Machine-learning estimates, not calculations

wurtzite BeO, +3 state of diffusing In interstitials
functional: ML-r2SCAN
kinetic barrier to long-range diffusion: 1.9 eV

ZrO2 in P42/nmc, interstitial Cr in charge state +3, tetragonal
functional: surrogate HSE06
activation energy for migration: 2.47 eV

CaF2 in Fm-3m, migration of interstitial B, fluorite-type, charge +1
functional: ML-predicted r2SCAN
hopping barrier for long-range diffusion: 0.91 eV

SiC in P63mc, Mg_C with a neighbouring V_C with charge -2, 4H
functional: ML-HSE06
activation energy for migration: 4.45 eV

germanium, Mg(i) in the 0 charge state
functional: ML-r2SCAN
kinetic barrier to long-range diffusion: 1.09 eV

TiO2 in I41/amd, +2 state of Zr_i, anatase
functional: ML-predicted r2SCAN
activation energy for migration: 1.49 eV

zinc-blende ZnSe, interstitial Ge in charge state 0
functional: estimated r2SCAN
diffusion barrier: 0.66 eV

C in #227, vanadium diffusing interstitially, diamond-cubic, q=-1
functional: ML-estimated DFT-r2SCAN
migration barrier: 3.44 eV

InP in F-43m, C migration by the vacancy mechanism, zinc-blende, on P's site, paired with a vacancy of P, charge +2
functional: surrogate r2SCAN
hopping barrier for long-range diffusion: 2.09 eV

Si in Fd-3m, vacancy-assisted N on Si sites (with V_Si) in the +1 charge state, diamond-cubic
functional: estimated r2SCAN
migration enthalpy: 2.86 eV

In2O3, C(i) carrying total charge +4, bixbyite
functional: estimated r2SCAN
migration barrier: 1.66 eV

zinc-blende AlAs, Ba substituting Al and migrating via a Al vacancy in charge state -4
functional: ML-r2SCAN
rate-limiting migration barrier: 2.34 eV

bixbyite Y2O3, B on Y moving with a neighbouring V_Y in charge state -3
functional: ML-predicted r2SCAN
migration barrier: 2.06 eV

WS2, +1 state of interstitial In, bulk 2H
functional: ML-predicted HSE06
long-range migration barrier: 1.28 eV

SrTiO3 in I4/mcm, diffusing W interstitials [+4], tetragonal
functional: estimated r2SCAN
diffusion barrier: 2.38 eV

Si2N2O in Cmc21, Ta atom at an interstitial site in charge state +3, orthorhombic
functional: ML-predicted HSE06
rate-limiting migration barrier: 1.27 eV

WSe2, interstitial Sb atoms [+1], bulk 2H
functional: ML-r2SCAN
migration barrier: 1.06 eV

Al2O3 in C2/m, interstitial Fe atom in the +2 charge state, θ-phase
functional: ML-estimated r2SCAN
activation energy for migration: 0.57 eV

HfO2 in P21/c, mobile interstitial Re in the +3 charge state, monoclinic
functional: ML-r2SCAN
migration barrier: 3.25 eV

InGaAs2 in P-4m2, Sn migration by the interstitial mechanism, ordered zinc-blende, charge +4
functional: ML-predicted HSE06
migration barrier: 1.52 eV

TaN, Br_N with a neighbouring V_N, WC-type
functional: ML-predicted r2SCAN
migration enthalpy: 4.9 eV

rhombohedral LiO3Ta, interstitial vanadium diffusion, q=+3
functional: estimated r²SCAN
migration barrier: 1.95 eV

GaSb in F-43m, interstitial Ta diffusion, zinc-blende, charge +1
functional: estimated r2SCAN
kinetic barrier to long-range diffusion: 1.46 eV

zinc-blende ZnTe, Sb on interstitial sites, q = +1
functional: ML-predicted r2SCAN
migration barrier: 0.62 eV

rhombohedral YOF, diffusing Ti interstitials with charge 0
functional: ML-predicted HSE06
diffusion barrier: 1.77 eV

ZnS, interstitially diffusing Ti carrying total charge 0, zinc-blende
functional: surrogate HSE06
migration energy: 1.29 eV

hexagonal La2O3, diffusing Zr interstitials carrying total charge 0
functional: estimated r2SCAN
migration barrier: 1.17 eV

SnO in P4/nmm, interstitial cobalt diffusion, tetragonal, charge +2
functional: estimated HSE06
long-range migration barrier: 0.63 eV

HfSiO4 in I41/amd, migration of interstitial Sb, zircon-type, charge +1
functional: surrogate r2SCAN
migration barrier: 0.51 eV

hcp Co, Li_Co–V_Co pair
functional: surrogate r2SCAN
long-range migration barrier: 0.86 eV

bixbyite scandium oxide, interstitial vanadium diffusion, 2+ charge state
functional: ML-r²SCAN
migration barrier: 2.31 eV

HfZrO4, Fe in interstitial configuration [+3], ordered ferroelectric
functional: ML-r2SCAN
energy barrier for diffusion (excluding formation): 2.51 eV